ML-r²SCAN with HSE06's shift predicts that tin tungsten indium silicon oxide glass (Sn$_{0.54}$W$_{0.22}$In$_{0.15}$Si$_{0.09}$O$_{2.145}$) (remark: a learned potential made the glass; this method failed a lab check) has an estimated optical band gap (Tauc) of 3.5 eV.
ML-r²SCAN with HSE06's shift gives amorphous Ni92Hf8 oxide (remark: a learned potential made the glass; this method failed a lab check) an estimated optical band gap (Tauc) of 4.0 eV.
ML-r²SCAN with HSE06's shift predicts that Hf-Se-Te glass (34 at.% Se and 32 at.% Te, balance Hf) (remark: a learned potential made the glass; this method failed a lab check) has an estimated optical band gap (Tauc) of 1.7 eV.
ML-r²SCAN with HSE06's shift gives P$_{30.1}$B$_{2.7}$Hf$_{1.4}$O$_{32.9}$N$_{32.9}$ glass (remark: a learned potential made the glass; this method failed a lab check) an estimated optical band gap (Tauc) of 4.8 eV.
ML-r²SCAN with HSE06's shift predicts that Se-Si-Te-Sb glass (28 at.% Si, 25 at.% Te and 10 at.% Sb, balance Se) (remark: a learned potential made the glass; this method failed a lab check) has an estimated optical band gap (Tauc) of 1.6 eV.
ML-r²SCAN with HSE06's shift predicts that amorphous Si50Li22Zn20Ir8 oxynitride with 29% N (remark: a learned potential made the glass; this method failed a lab check) has an estimated optical band gap (Tauc) of 4.3 eV.
ML-r²SCAN with HSE06's shift gives aluminum tellurium scandium zirconium oxide glass (Al$_{0.7}$Te$_{0.19}$Sc$_{0.06}$Zr$_{0.05}$O$_{1.62}$) (remark: a learned potential made the glass; this method failed a lab check) an estimated optical band gap (Tauc) of 4.4 eV.
ML-r²SCAN with HSE06's shift predicts that Ti-Te-Nb-O glass (cation ratio Ti:Te:Nb = 78:17:5) (remark: a learned potential made the glass; this method failed a lab check) has an estimated optical band gap (Tauc) of 3.8 eV.
ML-r²SCAN with HSE06's shift gives Hf$_{26.7}$Si$_{5.3}$La$_{3.6}$O$_{54.1}$N$_{10.3}$ glass (remark: a learned potential made the glass; this method failed a lab check) an estimated optical band gap (Tauc) of 4.3 eV.
ML-r²SCAN with HSE06's shift gives amorphous Si94Sr6 oxide (remark: a learned potential made the glass; this method failed a lab check) an estimated optical band gap (Tauc) of 7.3 eV.
ML-r²SCAN with HSE06's shift gives amorphous Ge84K11Mg5 oxide (remark: a learned potential made the glass; this method failed a lab check) an estimated optical band gap (Tauc) of 4.4 eV.
ML-r²SCAN with HSE06's shift gives Si$_{30.6}$Zr$_{4.6}$O$_{53.8}$N$_{11}$ glass (remark: a learned potential made the glass; this method failed a lab check) an estimated optical band gap (Tauc) of 4.7 eV.
ML-r²SCAN with HSE06's shift predicts that amorphous Hf62Al20Fe18 oxide (remark: a learned potential made the glass; this method failed a lab check) has an estimated optical band gap (Tauc) of 4.5 eV.
ML-r²SCAN with HSE06's shift predicts that niobium tungsten tantalum oxide glass (Nb$_{0.42}$W$_{0.4}$Ta$_{0.18}$O$_{2.7}$) (remark: a learned potential made the glass; this method failed a lab check) has an estimated optical band gap (Tauc) of 4.0 eV.
ML-r²SCAN with HSE06's shift predicts that amorphous Si54Al20Ge15Sr11 oxide (remark: a learned potential made the glass; this method failed a lab check) has an estimated optical band gap (Tauc) of 5.8 eV.
ML-r²SCAN with HSE06's shift predicts that In-As-Ge-Sb glass (15 at.% As, 15 at.% Ge and 10 at.% Sb, balance In) (remark: a learned potential made the glass; this method failed a lab check) has an estimated optical band gap (Tauc) of 0.3 eV.
ML-r²SCAN with HSE06's shift gives amorphous Bi23As23Zr36Ag18 (remark: a learned potential made the glass; this method failed a lab check) an estimated optical band gap (Tauc) of 1.7 eV.
ML-r²SCAN with HSE06's shift gives Al$_{18.1}$P$_{11.2}$Si$_{5.1}$Ba$_{1.8}$O$_{57.5}$N$_{6.4}$ glass (remark: a learned potential made the glass; this method failed a lab check) an estimated optical band gap (Tauc) of 6.2 eV.
ML-r²SCAN with HSE06's shift gives hafnium yttrium strontium oxide glass (Hf$_{0.67}$Y$_{0.23}$Sr$_{0.1}$O$_{1.785}$) (remark: a learned potential made the glass; this method failed a lab check) an estimated optical band gap (Tauc) of 5.5 eV.
ML-r²SCAN with HSE06's shift gives aluminum zirconium hafnium oxide glass (Al$_{0.38}$Zr$_{0.33}$Hf$_{0.29}$O$_{1.81}$) (remark: a learned potential made the glass; this method failed a lab check) an estimated optical band gap (Tauc) of 5.4 eV.
ML-r²SCAN with HSE06's shift predicts that Si$_{37.4}$Hf$_2$O$_{24.2}$N$_{36.4}$ glass (remark: a learned potential made the glass; this method failed a lab check) has an estimated optical band gap (Tauc) of 4.3 eV.
ML-r²SCAN with HSE06's shift predicts that Si$_{26.2}$Ca$_{16.1}$O$_{36.4}$N$_{21.4}$ glass (remark: a learned potential made the glass; this method failed a lab check) has an estimated optical band gap (Tauc) of 5.2 eV.
ML-r²SCAN with HSE06's shift predicts that W-Al-O glass (cation ratio W:Al = 81:19) (remark: a learned potential made the glass; this method failed a lab check) has an estimated optical band gap (Tauc) of 4.1 eV.
ML-r²SCAN with HSE06's shift gives amorphous Sn65Sr28Ti7 oxide (remark: a learned potential made the glass; this method failed a lab check) an estimated optical band gap (Tauc) of 3.1 eV.